Approximate values: calculated results with some random noise added.

Next is crystalline Nb3HfC4 on amorphous HfO2 with 4.5 O/nm² between them (remark: a learned potential made the glass), where approximate r2SCAN puts the work per unit area to separate the interface without relaxation at about 3.4 J m⁻².
Checked the approximate r2SCAN work per unit area to separate the interface without relaxation for a largely disordered PbTa electrode on a-Al2O3, with 4.5 interfacial O atoms per nm² (remark: a learned potential made the glass) and got 1.44 J m⁻².
System: largely disordered HfNi on amorphous HfO2 (remark: a learned potential made the glass); functional: approximate r2SCAN; work per unit area to separate the interface without relaxation: 4.88 J m⁻².
What does approximate r2SCAN give for the work per unit area to separate the interface without relaxation of a crystalline W3Zn electrode on a-Al2O3, with 2 interfacial O atoms per nm² (remark: a learned potential made the glass)? about 2.2 J m⁻².
Approximate r2SCAN puts the work per unit area to separate the interface without relaxation for a W3Ag electrode on a-SiO2 (remark: a learned potential made the glass) at 0.87 J m⁻².
In approximate r2SCAN, the work per unit area to separate the interface without relaxation associated with a BiMn electrode on a-ZrO2 (remark: a learned potential made the glass) is 0.13 J m⁻².
